| Formula | Symmetry | Case | Functional | Remark | Result |
|---|---|---|---|---|---|
| melt-quenched amorphous Hf-La-Zr-O-N (cation ratio Hf:La:Zr = 53:36:11, N/(N+O) = 0.07) | - | - | ML-r2SCAN+rVV10 | a learned potential made the glass | Young's modulus 114 GPa |
| PdAgTl₂Br₅ | P4/mmm | - | ML-r2SCAN+rVV10 | - | hole mass 0.66 m_e |
| (112̄1)-oriented Ru₃Hf₃GeSb₂ surface | P6̄2m | - | ML-BEEF-vdW, on RPBE's structures | - | adsorption energy of O by BEEF-vdW -2.08 eV |
| (010)-oriented CuBiNa₂O₆ surface | P2₁/c | - | ML-r2SCAN meta-GGA | - | ionization energy 6.36 eV |
| MgCa₂BaSi₂O₈ | P3̄ | K_Ba | ML-HSE06 hybrid DFT | further charges may be stable | transition level above valence band (0/-1) 0.71 eV |
| melt-quenched amorphous AlYOx (Al:Y = 59:41) | - | - | ML-r2SCAN with HSE06's shift | a learned potential made the glass; this method failed a lab check | estimated Tauc gap 5.71 eV |
| TiAl₃(001)/KH(100) Schottky contact | - | - | ML-r2SCAN+rVV10 with HSE06 band edges | this method failed a lab check | electron barrier 0.61 eV |
| InMoO3 | P4/nmm | at 300 K | ML-r2SCAN meta-GGA | - | isotopically pure lattice thermal conductivity 2.26 W/(m K) |